ZnSO3 [P-1] was studied in ML-r²SCAN+U shifted to the HSE06 gap, where its ideal solar conversion efficiency of a 0.5 micron thick PV cell without phonon-assisted absorption equals 0 %.
Within ML-r²SCAN+U shifted to the HSE06 gap, triclinic CaNiV₂O₇ [P1̄] is found to have an ideal solar conversion efficiency of a 0.5 micron thick PV cell without phonon-assisted absorption of 0 %.
triclinic C₂₆H₁₀F₂N₄S₂ [P1̄] was studied in ML-r²SCAN+rVV10 shifted to the HSE06 gap, where its ideal solar conversion efficiency of a 0.5 micron thick PV cell without phonon-assisted absorption equals 23 %.
trigonal PbGe₂Te₃ [P3m1] was studied in ML-r²SCAN shifted to the HSE06 gap + spin-orbit coupling, where its ideal solar conversion efficiency of a 0.5 micron thick PV cell without phonon-assisted absorption equals 14 %.
monoclinic C₉H₁₉ClN₂O₂Zn₂Si [Pc] was studied in ML-r²SCAN+rVV10 shifted to the HSE06 gap, where its ideal solar conversion efficiency of a 0.5 micron thick PV cell without phonon-assisted absorption equals 0 %.
Within ML-r²SCAN+rVV10 shifted to the HSE06 gap, monoclinic B₄H₃Cl₂O₃PMg [P2₁/c] is found to have an ideal solar conversion efficiency of a 0.5 micron thick PV cell without phonon-assisted absorption of 0 %.
Within ML-r²SCAN+rVV10 shifted to the HSE06 gap, monoclinic Ga₄SnO₇ [Pc] is found to have an ideal solar conversion efficiency of a 0.5 micron thick PV cell without phonon-assisted absorption of 0 %.
tetragonal BaSr₃Te₃SeO₁₆ [I4cm] was studied in ML-r²SCAN shifted to the HSE06 gap, where its ideal solar conversion efficiency of a 0.5 micron thick PV cell without phonon-assisted absorption equals 0 %.
Within ML-r²SCAN+rVV10 shifted to the HSE06 gap, tetragonal I₈H₈Cl₂HgN₄ [I4₁22] is found to have an ideal solar conversion efficiency of a 0.5 micron thick PV cell without phonon-assisted absorption of 13 %.
monoclinic NaSnGeCl₅ [P2₁] was studied in ML-r²SCAN+rVV10 shifted to the HSE06 gap, where its ideal solar conversion efficiency of a 0.5 micron thick PV cell without phonon-assisted absorption equals 0 %.
LaZn2Ga4O8(GaO3) [Pna21] was studied in ML-r²SCAN shifted to the HSE06 gap, where its ideal solar conversion efficiency of a 0.5 micron thick PV cell without phonon-assisted absorption equals 0 %.
Within ML-r²SCAN+rVV10 shifted to the HSE06 gap, KCrSnS4 [Pm] is found to have an ideal solar conversion efficiency of a 0.5 micron thick PV cell without phonon-assisted absorption of 8 %.
Within ML-r²SCAN shifted to the HSE06 gap, rhombohedral Sr₂AcSbO₆ [R3̄] is found to have an ideal solar conversion efficiency of a 0.5 micron thick PV cell without phonon-assisted absorption of 0 %.
Within ML-r²SCAN+rVV10 shifted to the HSE06 gap, Cs3NaMo2Se8 [I-4] is found to have an ideal solar conversion efficiency of a 0.5 micron thick PV cell without phonon-assisted absorption of 27 %.
Within ML-r²SCAN shifted to the HSE06 gap, orthorhombic SrAl₂SnO₃N₂ [P2₁2₁2₁] is found to have an ideal solar conversion efficiency of a 0.5 micron thick PV cell without phonon-assisted absorption of 0 %.
orthorhombic Y₂TlVO₈ [Cmmm] was studied in ML-r²SCAN shifted to the HSE06 gap, where its ideal solar conversion efficiency of a 0.5 micron thick PV cell without phonon-assisted absorption equals 9 %.